Neural-network predictions (not simulated directly)

ML-HSE06 run on monoclinic LaIn₇Se₂₀ (Cm) finished: predicted band gap = 1.61 eV
ML-r2SCAN run on tetragonal KTaGe₂O₇(110) slab (P4bm) finished: E_vac − E_VBM = 6.19 eV
ML-r²SCAN with hybrid band edges run on Ru₀.₆Ba₀.₄O₁.₆ on 4H-SiC (remark: a learned potential made the glass; this method failed a lab check) finished: conduction band offset (Ru₀.₆Ba₀.₄O₁.₆ relative to 4H-SiC) = -0.03 eV
ML-r²SCAN with hybrid band edges run on amorphous Tb0.7La0.3O1.5 on 4H-SiC (remark: a learned potential made the glass; this method failed a lab check; 4f levels left out) finished: conduction band offset (Tb₀.₇La₀.₃O₁.₅ relative to 4H-SiC) = -0.16 eV
ML-HSE06 run on cubic Ba₂AuAs (Fm-3m) finished: high-frequency dielectric constant = 15.1
ML-HSE06+SOC run on junction between Si and Cd₀.₃₇₅Mg₀.₆₂₅S₀.₆₂₅Se₀.₁₂₅Te₀.₂₅ on InP(110) (remark: this method failed a lab check) finished: VBO (Si relative to Cd₀.₃₇₅Mg₀.₆₂₅S₀.₆₂₅Se₀.₁₂₅Te₀.₂₅) = 1.10 eV
ML-r²SCAN+rVV10 run on amorphous Zn₀.₇₄W₀.₁₆Ga₀.₁O₁.₃₇ (remark: a learned potential made the glass) finished: Young modulus = 76 GPa
ML-r2SCAN run on amorphous Ta₀.₅₄Bi₀.₂₉Ti₀.₁₇O₂.₁₂₅ (remark: a learned potential made the glass) finished: low-frequency dielectric constant = 24.1
ML-r²SCAN+rVV10 run on WSi₂(110)/1L SnSe₂ finished: unrelaxed work of adhesion = 2.58 J m⁻²
ML-r²SCAN+rVV10 run on interface between Pt(001) and fluorite-structured NiSi₂(111) (remark: this method failed a lab check) finished: interface separation energy = 4.41 J m⁻²
ML-r²SCAN+D3 run on amorphous Ge₀.₂As₀.₃₆Te₀.₃₅Se₀.₀₉ (remark: a learned potential made the glass) finished: predicted energy gap excluding band tails = 1.12 eV
ML-r²SCAN+rVV10 run on Li(110) on Al-ended AlB2(0001) (aluminium diboride structure) (remark: this method failed a lab check) finished: interface separation energy = 2.21 J m⁻²
ML-r2SCAN run on tetragonal Y₂CoBi₈ (P4/mmm) finished: shear modulus = 13.2 GPa
ML-r²SCAN+D4 run on monoclinic LaCu₂I₄Br (P2₁) finished: ΔH_f = -1.00 eV atom⁻¹
ML-r2SCAN run on orthorhombic Gd₁₄TiIr₂₁Pt₁₄ (Pmmn) finished: shear modulus = 76 GPa
ML-r2SCAN run on H-terminated diamond(110) with a Mo₂N overlayer finished: specific interface energy γ_i = 1.19 J m⁻²
ML-HSE06 run on CuGa2O4 (Imma), Cl on O's site (remark: further charges may be stable) finished: transition level ε(0/+) measured from the VBM = 2.60 eV
ML-r²SCAN with HSE06's shift run on amorphous Ta₀.₈₂Sb₀.₁₈ (remark: a learned potential made the glass; this method failed a lab check) finished: predicted Tauc optical gap = 2.66 eV
ML-r²SCAN+rVV10 with HSE06 band edges run on P-3m1 PtSe2(0001) on C2/c CaGa4O7(100) (remark: this method failed a lab check) finished: barrier height Φ_Bn = 2.38 eV
ML-r2SCAN run on monoclinic BiAuOSe (P2₁) finished: effective mass of a hole (m*_h) = 1.15 m_e
ML-r²SCAN with HSE06 band edges run on Hf3TiO8 (I-42m), F on O's site (remark: further charges may be stable) finished: transition level ε(0/+) measured from the VBM = 4.19 eV
ML-r²SCAN+U run on triclinic CsHfMo₂O₉(001) slab (P-1) finished: E_vac − E_VBM = 6.56 eV
ML-r²SCAN+rVV10 run on tetragonal Ta₄GeTe (P4/nmm) finished: predicted band gap = 0.00 eV
ML-r2SCAN run on orthorhombic RbP₃Rh₂W₂O₁₂ (Fmmm), temp. 300 K finished: lattice thermal conductivity κ_l in the absence of isotopic disorder = 3.8 W/(m K)
ML-r²SCAN+rVV10 with HSE06 band edges run on Nb(100)/1L GaS (remark: this method failed a lab check) finished: barrier height Φ_Bn = 1.71 eV
ML-r²SCAN+rVV10 with HSE06 band edges run on Cmcm BaCu4S3(010) on P-3m1 La2O2S(0001) finished: VBO (BaCu₄S₃ relative to La₂O₂S) = 1.91 eV
ML-r2SCAN run on cubic V₆Ga₇ (I-43m) finished: ΔH_f = -0.22 eV atom⁻¹
ML-HSE06+SOC run on junction between InₓAl₁₋ₓAs (x = 0.3125) and In₀.₃₇₅Al₀.₅Ga₀.₁₂₅As on In₀.₆₈₇₅Al₀.₃₁₂₅P(001) (remark: this method failed a lab check) finished: VBO (In₀.₃₁₂₅Al₀.₆₈₇₅As relative to In₀.₃₇₅Al₀.₅Ga₀.₁₂₅As) = -0.11 eV
ML-r²SCAN+rVV10 run on bilayer MgAl2Te4 (remark: this method failed a lab check) finished: separation energy per unit area = 0.226 J m⁻²
ML-r2SCAN run on Mo2Tc5Ge2 (P3m1) finished: intrinsic resistivity at 300 K = 56 micro-ohm cm
ML-r²SCAN with HSE06's shift run on amorphous La₀.₄Ti₀.₄Nb₀.₂O₁.₉ (remark: a learned potential made the glass; this method failed a lab check) finished: predicted Tauc optical gap = 4.45 eV
ML-r2SCAN run on InP(110) with a Zr₂Ag overlayer finished: specific interface energy γ_i = -1.47 J m⁻²